Estimates for ideal, clean interfaces

[ML-estimated r2SCAN+rVV10] tetragonal Mo₅Si₃ (110)/orthorhombic Pt₃Ge₂ (100) interface: work of separation = 4.02 J/m²
[ML-estimated r2SCAN+rVV10] pyrite-type CuS₂ (110)/orthorhombic SrNbO₃ (010) interface: work of separation = 1.92 J/m²
[ML-estimated r2SCAN+rVV10] antiperovskite Ti₃InN (111)/TaN (101̄0) (P6̄2m) interface: work of separation = 5.52 J/m²
[ML-estimated r2SCAN+rVV10] P63/mmc Ru(0001) on I4/mmm TiAl3(001): work of separation = 4.88 J/m²
[ML-estimated r2SCAN+rVV10] P42/mnm ZnSb2O6(101) on F-43m BAs(110): work of separation = 1.74 J/m²
[ML-estimated r2SCAN+rVV10] tetragonal ZnGeAs₂ (101)/tetragonal Sr₂ZnN₂ (110) interface: work of separation = 0.94 J/m²
[ML-estimated r2SCAN+rVV10] cubic Ir (111)/hexagonal BeO (112̄0) interface (remark: this method failed a lab check: work of separation): work of separation = 0.86 J/m²
[ML-estimated r2SCAN+rVV10] cubic Mo₃Ga (110)/CsCl-type TbZn (110) interface: work of separation = 3.75 J/m²
[ML-estimated r2SCAN+rVV10] C49 ZrSi₂ (010)/cubic ScB₁₂ (111) interface: work of separation = 4.52 J/m²
[ML-estimated r2SCAN+rVV10] P42/mnm V8N(110) on P-4m2 InGaSb2(112) [zincblende (110)] (remark: this method failed a lab check: work of separation): work of separation = 2.8 J/m²
[ML-estimated r2SCAN+rVV10] hexagonal Ru (101̄0)/CrB-type NiB (111) interface: work of separation = 4.57 J/m²
[ML-estimated r2SCAN+rVV10] cubic LaCd (110)/rhombohedral RbSmS₂ (101̄4) interface (remark: this method failed a lab check: work of separation): work of separation = 1.15 J/m²
[ML-estimated r2SCAN+rVV10] Na(110) on CaTiO3(100) (orthorhombic perovskite structure) (remark: this method failed a lab check: a work of adhesion's change between two substrates): work of separation = 0.76 J/m²
[ML-estimated r2SCAN+rVV10] P21/c LaTaO4(001) on Pnma CaSnO3(100): work of separation = 1.6 J/m²
[ML-estimated r2SCAN+rVV10] tetragonal Pd₄S (001)/fcc Th (100) interface: work of separation = 4.65 J/m²
[ML-estimated r2SCAN+rVV10] trigonal PtSe₂ (0001)/monoclinic Ir₄Si₅ (100) interface: work of separation = 1.08 J/m²